# Machine-learning estimates for possibly hypothetical materials (not simulated directly)

Compound	Functional	Remark	Valence offset (film less substrate) [eV]
zinc metagermanate (0001)/trigonal praseodymium(III) oxide (0001) heterojunction, fit 2	ML-r²SCAN+rVV10 with HSE06 band edges	4f levels left out	-0.94
SiGe(110)/cesium oxide (0001) heterojunction	ML-r²SCAN+rVV10 with HSE06 band edges	-	0.38
F-43m CdTe(110) on Pnma LaScO3(001), fit 2	ML-r²SCAN+rVV10 with HSE06 band edges	-	1.87
SnF3(100)/lead telluride (100) heterojunction	ML-r²SCAN+rVV10 with HSE06 band edges	-	-3.03
lead zirconate (001)/Ba2ZrO4(001) heterojunction	ML-r²SCAN+rVV10 with HSE06 band edges	-	0.65
F-43m SiGe(110) on P63mc BeO(10-10)	ML-r²SCAN+rVV10 with HSE06 band edges	-	4.51
Ibam SiS2(100) on I-42d AgAlS2(101)	ML-r²SCAN+rVV10 with HSE06 band edges	-	-0.94
Pa-3 SrN2O6(111) on P-3m1 Bi2O3(0001)	ML-r²SCAN+rVV10 with HSE06 band edges	-	-3.60
germanium(111)/strontium disulfide (100) heterojunction	ML-r²SCAN+rVV10 with HSE06 band edges	-	0.87
lithium hydroxide (001)/GST124(0001) heterojunction	ML-r²SCAN+rVV10 with HSE06 band edges	-	-1.78
silver indium selenide (101)/tin niobate (100) heterojunction	ML-r²SCAN+rVV10 with HSE06 band edges	-	0.38
R-3m RbErO2(10-11) on Pnma YCrO3(001)	ML-r²SCAN+rVV10 with HSE06 band edges	4f levels left out	-0.95
molybdenum diselenide (0001)/digallium pentatelluride (100) heterojunction, fit 2	ML-r²SCAN+rVV10 with HSE06 band edges	-	0.53
strontium metaniobate (010)/copper gallium sulfide (101) heterojunction	ML-r²SCAN+rVV10 with HSE06 band edges	-	-2.79
lithium chloride (100)/Na2PtO2(011) heterojunction	ML-r²SCAN+rVV10 with HSE06 band edges	-	-3.32
magnesium fluoride (100)/GeAsSe(001) heterojunction, fit 2	ML-r²SCAN+rVV10 with HSE06 band edges	-	-5.28